Machine-learning estimates, not calculations

When P63/mmc Nb2GaC(0001) on Fddd BaAu2P4(001) is calculated with surrogate r²SCAN+rVV10 (remark: this method failed a lab check: work of separation), the work of separation is 3.81 J/m².

We ran surrogate r²SCAN+rVV10 on Pnnm Pd2B(101) on P63/mmc Hf(0001) and found that its work of separation is 4.39 J/m².

When monoclinic Bi2In4S9(100)/thortveitite-type In2Si2O7(110) is calculated with surrogate r²SCAN+rVV10, the work of separation is 0.48 J/m².

When tetragonal ZnSnAs2(110)/cubic InAs(110) is calculated with surrogate r²SCAN+rVV10, the work of separation is 1.43 J/m².

We ran surrogate r²SCAN+rVV10 on orthorhombic Cu3Ge(001)/hexagonal YCu5(10-10) and found that its work of separation is 3.21 J/m².

We ran surrogate r²SCAN+rVV10 on fcc Au(111)/cubic LaPb3(110) and found that its work of separation is 1.85 J/m².

We ran surrogate r²SCAN+rVV10 on orthorhombic AuSn4(010)/cubic YZn(100) and found that its work of separation is 2.45 J/m².

We ran surrogate r²SCAN+rVV10 on 4H-CdBr2(0001) [4H polytype]/orthorhombic CsS(101) and found that its work of separation is 0.19 J/m².